Task: estimate the ML-r²SCAN result for tetragonal AgAuIn (space group P4/nmm).
Answer: imaginary part of the interband dielectric function at 0.75 eV 42.0

Task: estimate the ML-r2SCAN+U result for trigonal FeCu4Br2O9 (space group P3).
Answer: energy of the lowest non-ferromagnetic order relative to the ferromagnetic state -7 meV per magnetic atom

Q: What does ML-r²SCAN give for monoclinic Ga2SeI2 (space group Cc)?
A: The effective hole mass for density of states calculations is 1.65 m0.

Q: What does ML-r²SCAN give for monoclinic calcium pyroniobate (Ca2Nb2O7) (space group C2/m)?
A: The highest infrared intensity among the vibrational modes is 2610 km/mol.

Q: What does ML-r²SCAN give for orthorhombic FeRe28Ge28Mo7 (space group Imm2)?
A: The smallest principal plasma frequency is 1.38 eV.

Task: estimate the ML-r2SCAN with HSE06 band edges result for Li_Zn in tetragonal CsZnP (space group P4/nmm) (remark: further charges may be stable).
Answer: (1-/0) defect level below the bottom of the conduction band 1.07 eV

Task: estimate the ML-r²SCAN result for tetragonal MgNi4P2 (space group P42/mnm).
Answer: imaginary part of the interband dielectric function at 0.75 eV 56

Task: estimate the ML-r2SCAN+rVV10 shifted to the HSE06 gap result for triclinic MgSb2H4F16 (space group P-1).
Answer: direct absorption onset at α = 10 μm⁻¹ 8.42 eV

Task: estimate the ML-r2SCAN+rVV10 result for triclinic Ra3MgUS6 (space group P-1) (T = 300 K).
Answer: phonon thermal diffusivity D_ph 1.25 mm²/s

Q: What does ML-r²SCAN give for tetragonal Zr4ScMnNb6Rh2 (space group P4mm)?
A: The CIE L* is 81.9.

Task: estimate the ML-r2SCAN+rVV10 result for tetragonal Cs2AuBr5 (space group I4mm).
Answer: magnetic moment 0.000 μ_B/atom

Q: What does ML-r²SCAN give for hexagonal In3NiMoCuGa3 (space group P-6)?
A: The reflectance at a wavelength of 650 nm is 58.5 %.

Q: What does ML-r2SCAN+rVV10 give for orthorhombic Cu5PdPt5AuN24 (space group I212121)?
A: The spin-orbit-corrected cohesive energy E_coh is 4.39 eV atom⁻¹.

Q: What does ML-r2SCAN+rVV10 shifted to the HSE06 gap give for monoclinic Fr3CsTc2Cl10F2 (space group P21)?
A: The index of refraction along c at a wavelength of 589 nm is 1.82.

Q: What does ML-HSE give for C10H14 (space group P21/c)?
A: The predicted E_g (direct) is 5.12 eV.

Q: What does ML-r²SCAN give for triclinic SrTiGe2O7 (space group P-1)?
A: The hole effective mass along [001] is 2.51 m0.

Q: What does ML-r²SCAN give for tetragonal Li2CoNi7Au10 (space group P4/mmm)?
A: The C13 is 129 GPa.

Task: estimate the ML-r²SCAN result for SnCaMg2F8 (space group I-4).
Answer: infrared intensity sum 3798 km/mol

Task: estimate the ML-r2SCAN+rVV10 result for a film of ZrCoBi(100) on TiPtSn(100).
Answer: shortest nearest-neighbor distance across the interface 2.44 Å

Task: estimate the ML-r²SCAN result for hexagonal Y2ZrCu3 (space group P63/mmc).
Answer: K/G 2.84

Q: What does ML-r²SCAN give for cubic LaRh4P12 (space group Im-3)?
A: The imaginary part of the interband dielectric function at 0.5 eV is 41.5.

Task: estimate the ML-r²SCAN result for tetragonal TaInAu2 (space group P4/mmm).
Answer: shear sound velocity 1.55 km s⁻¹

Q: What does ML-r²SCAN give for orthorhombic Tb2BeS4 (space group Pnma)?
A: The calculated density is 4.79 g cm⁻³.

Q: What does ML-r2SCAN+rVV10 with HSE06 band edges give for B6P(01-12) grown on Bi2Sn2O7(110)?
A: The CBM of B6P relative to Bi2Sn2O7 is 0.96 eV.